Neural-network predictions (not first-principles results):

Na$_{5}$SbO$_{5}$ in C2/c, No. 15, (10$\bar{1}$) surface by ML-r²SCAN -> VBM depth below vacuum 4.32 eV
Fd-3m MgAl2O4(100) on Pmmn RuB2(110) by ML-r²SCAN+rVV10 (remark: this method failed a lab check) -> work of separation per unit area 2.33 J m⁻²
non-crystalline Te$_{30}$As$_{16}$Al$_{14}$S$_{40}$ by ML-r²SCAN with HSE06's shift (remark: a learned potential made the glass; this method failed a lab check) -> estimated Tauc bandgap E$_{g}$ 0.94 eV
BaGa$_{2}$Cu$_{3}$Sn$_{2}$Pd$_{3}$ in R3m, No. 160 by ML-r²SCAN -> bulk modulus K 84 GPa
V2PdAu2N in P-3m1, (01-12) surface by ML-r²SCAN -> γ$_{surf}$ 1.43 J m⁻²
YGa$_{2}$Si$_{3}$Ir$_{5}$ in I4/mmm, No. 139, neutral missing iridium atom, at the Ir-rich extreme by ML-r²SCAN -> defect formation enthalpy ΔH$_{f}$ 1.36 eV
crystalline W3PtN4 on amorphous Al2O3 by ML-r²SCAN (remark: a learned potential made the glass; this method failed a lab check) -> effective metal work function 5.07 eV
TlPbAlF$_{6}$ in Imma, No. 74 by ML-r²SCAN -> estimated band gap 4.92 eV